Estimates, from a fitted model

Parameter used for Au2Mg — ML-estimated C11: 138 GPa